Formula, Method, Remark, n-type SBH [eV]
monolayer GaTe on Ta(110), ML-r2SCAN+rVV10 with HSE06 band edges, this method failed a lab check, 0.71
ML WS2 contacted by Ta (110), ML-r2SCAN+rVV10 with HSE06 band edges, this method failed a lab check, 0.84
ML Sb2Te3 contacted by Mo (110), ML-r2SCAN+rVV10 with HSE06 band edges, this method failed a lab check, -0.27
ML GaS contacted by Pb (110), ML-r2SCAN+rVV10 with HSE06 band edges, this method failed a lab check, 0.42
monolayer Bi2Se3 on Cu(110), ML-r2SCAN+rVV10 with HSE06 band edges, this method failed a lab check, -0.81
ML Sb2Te3 contacted by Td-WTe2, ML-r2SCAN+rVV10 with HSE06 band edges, this method failed a lab check, 0.29
ML WSi2N4 contacted by VN (100), ML-r2SCAN+rVV10 with HSE06 band edges, this method failed a lab check, 0.68
ML MoSi2N4 contacted by Pb (110), ML-r2SCAN+rVV10 with HSE06 band edges, this method failed a lab check, 0.12
monolayer PdSe2 on NiSi2(110), ML-r2SCAN+rVV10 with HSE06 band edges, this method failed a lab check, 0.96
ML GaSe contacted by NiTe2, ML-r2SCAN+rVV10 with HSE06 band edges, this method failed a lab check, 1.18
ML BiOCl contacted by TaS2, ML-r2SCAN+rVV10 with HSE06 band edges, this method failed a lab check, 1.42
ML α-In2Se3 (tetrahedral In down) contacted by In (101), ML-r2SCAN+rVV10 with HSE06 band edges, this method failed a lab check, 0.15
ML SnS contacted by In (001), ML-r2SCAN+rVV10 with HSE06 band edges, this method failed a lab check, 0.81
monolayer h-BN on HfTe2, ML-r2SCAN+rVV10 with HSE06 band edges, this method failed a lab check, 3.75
ML α-In2Se3 (octahedral In down) contacted by Bi (01-12), ML-r2SCAN+rVV10 with HSE06 band edges, this method failed a lab check, -0.43
ML InSe contacted by Sc (10-10), ML-r2SCAN+rVV10 with HSE06 band edges, this method failed a lab check, 0.94